Within ML-r2SCAN meta-GGA, crystalline PdW on amorphous HfO2 (remark: a learned potential made the glass; this method failed a lab check) is found to have a WF_eff of 4.32 eV.

Within ML-HSE06 hybrid DFT, PaIn7Ga7Cl4F43 [No. 58] is found to have a predicted E_g of 4.18 eV.

Within ML-r2SCAN meta-GGA, PuNb2O8 [No. 12] (T = 300 K) is found to have a k_L (no isotope scattering) of 4.4 W/(m K).

Cs2AgGaCl6 [No. 225] was studied in ML-r2SCAN+rVV10, where its shear modulus G equals 15.3 GPa.

Within ML-r2SCAN meta-GGA, a crystalline Ru3Al gate on a-SiO2 (remark: a learned potential made the glass; this method failed a lab check) is found to have a WF_eff of 4.55 eV.

Within ML-r2SCAN+rVV10, the Li2SiO3(100) (lithium metasilicate structure)/TiAl(101) interface (remark: this method failed a lab check) is found to have a work of separation W_sep of 0.64 J m⁻².

The (301) surface of CsAuGeS4 [No. 136] was studied in ML-r2SCAN+rVV10, where its surface energy σ equals 0.21 J m⁻².

Within ML-r2SCAN+rVV10, Sc2Ag2Cl [No. 12] is found to have a predicted E_g of 0.00 eV.

Within ML-r2SCAN+rVV10, Tl4In6Se15 [No. 14] is found to have a hole effective mass m_p* of 1.80 m0.

GaTl on amorphous Al2O3 was studied in ML-r2SCAN meta-GGA (remark: a learned potential made the glass; this method failed a lab check), where its WF_eff equals 3.83 eV.

Within ML-r2SCAN+U, YWO4 [Cmmm] (at 300 K) is found to have a k_L (no isotope scattering) of 15.5 W/(m K).

Within ML-GGA-PBEsol, Fe3In2 [No. 166] is found to have an intrinsic resistivity at 300 K of 30.2 micro-ohm cm.

Within ML-r2SCAN meta-GGA, the (001) surface of W3Al2GeSi3 [No. 5] is found to have a surface energy σ of 2.19 J m⁻².

In0.1875Ga0.8125As0.5P0.5/AlGaAs (31.25% Al) grown on GaAs(001) was studied in ML-HSE06 with spin–orbit coupling (remark: this method failed a lab check), where its VBO (In0.1875Ga0.8125As0.5P0.5 relative to Al0.3125Ga0.6875As) equals -0.02 eV.

Within ML-r2SCAN on a learned potential's paths, Sr vacancy migration in SrTiO3 [No. 160] (ion charge: 2, path: the easiest) is found to have an E_mig of 4.01 eV.

Within ML-HSE06+D3, FeSbOSe2 [C2/m] is found to have an ε(0) of 37.1.

Sr3Pr3Zn4Si2Ge4 [No. 160] was studied in ML-r2SCAN meta-GGA, where its ΔH_f equals -0.68 eV/atom.

A dilute Cr solute in Ti [No. 194] was studied in ML-r2SCAN meta-GGA, where its heat of solution with respect to the pure elemental solute equals 0.58 eV.

Within ML-r2SCAN meta-GGA, the (100) surface of YIn5N4 [No. 12] is found to have a surface energy σ of 0.57 J m⁻².

Ti4N5 [I4/m] was studied in ML-GGA-PBEsol, where its intrinsic resistivity at 300 K equals 56 micro-ohm cm.

Within ML-r2SCAN meta-GGA, BaCaH3Br [No. 62] is found to have a ΔH_f of -1.13 eV/atom.

Within ML-r2SCAN meta-GGA, the (2-1-13) surface of ZnCuBi4O8 [No. 148] (from the bulk band edges) is found to have an IP of 4.90 eV.

Within ML-r2SCAN meta-GGA, the (001) surface of Ba2As2O7 [Pnma] (from the bulk band edges) is found to have an IP of 6.33 eV.

In0.8125Al0.0625Ga0.125Sb/InSb grown on CdTe(110) was studied in ML-HSE06 with spin–orbit coupling (remark: this method failed a lab check), where its VBO (In0.8125Al0.0625Ga0.125Sb relative to InSb) equals -0.06 eV.